Output of a DFT surrogate for known or invented materials (not first-principles results).

| crystal | symmetry | case | theory | remark | result |
|---|---|---|---|---|---|
| CoO6Ta2 | #136 | - | ML-r2SCAN+U | without LO-TO splitting | highest zone-center phonon 885 cm⁻¹ |
| LiZnAsS4 | I-4 | (101) surface | ML-r2SCAN+rVV10 | - | surface energy 0.43 J/m² |
| Ba2SiPoO6 | R3 | - | ML-DFT-HSE06 | - | predicted band gap 3.62 eV |
| interface of In0.3125Ga0.6875As0.9375Sb0.0625 with Ge0.09375Si0.90625, coherently strained to (001)-oriented InP | - | - | ML-HSE06+SOC | this method failed a lab check | hole barrier from the first layer into the second 0.00 eV |
| Ba5N6Si2 | #12 | point defect N_i, in the growth limit that most favours this defect | ML-r2SCAN with HSE06 band edges | further charges may be stable | formation energy with Fermi level in mid gap 1.85 eV |
| Al4As6La6Se35 | #156 | - | ML-r2SCAN+rVV10 | - | electron effective mass 0.88 electron masses |
| C13H13AtO4Te | P-1 | - | ML-r2SCAN+rVV10 | - | electron effective mass 4.6 electron masses |
| In0.25Al0.75As0.375P0.625/Sn on GaAs(110) | - | - | ML-HSE06+SOC | this method failed a lab check | hole barrier from the first layer into the second -1.43 eV |